# Output of a DFT surrogate for materials that may not exist

compound  method  free energy of segregation to grain boundaries [eV]
Y in Ti at 600 K  ML-r2SCAN  -0.26
Cl in Ti at 550 K  ML-r2SCAN  -0.39
Sr in Ir at 650 K  ML-r2SCAN  -2.28
Mo dissolved in Co at 450 K  ML-r2SCAN  -0.28
K dissolved in Ru at 850 K  ML-r2SCAN  -1.69
C dissolved in Pt at 550 K  ML-r2SCAN  -0.36
Li dissolved in Cu at 400 K  ML-r2SCAN  -0.28
Tc dissolved in Ni at 800 K  ML-r2SCAN  -0.22
Au dissolved in Cu at 800 K  ML-r2SCAN  -0.32
I in Ag at 550 K  ML-r2SCAN  -0.64
Re dissolved in Ta at 550 K  ML-r2SCAN  -0.15
S dissolved in Ir at 600 K  ML-r2SCAN  -1.87
K in hcp Co at 600 K  ML-r2SCAN  -1.75
Au in Ta at 550 K  ML-r2SCAN  -0.55
Be in Pt at 750 K  ML-r2SCAN  -0.37
Al dissolved in Mo at 900 K  ML-r2SCAN  -0.22
B dissolved in Ti at 700 K  ML-r2SCAN  -0.36
Pd dissolved in Al at 900 K  ML-r2SCAN  -0.36
Zn dissolved in Ir at 600 K  ML-r2SCAN  -0.31
Tl dissolved in Co at 500 K  ML-r2SCAN  -0.93
Pt dissolved in Al at 900 K  ML-r2SCAN  -0.55
Re dissolved in Mo at 650 K  ML-r2SCAN  -0.30
Tc in Al at 850 K  ML-r2SCAN  -0.27
Te dissolved in Cu at 400 K  ML-r2SCAN  -0.97
Te in Cu at 550 K  ML-r2SCAN  -0.95
Nb solute in hcp Co at 700 K  ML-r2SCAN  -0.49
Cl dissolved in Co at 600 K  ML-r2SCAN  -1.24
B dissolved in Co at 750 K  ML-r2SCAN  -1.44
Ga dissolved in Cu at 900 K  ML-r2SCAN  -0.22
K in Ti at 550 K  ML-r2SCAN  -0.53
Al in Pt at 700 K  ML-r2SCAN  0.00
Al in Mo at 600 K  ML-r2SCAN  -0.24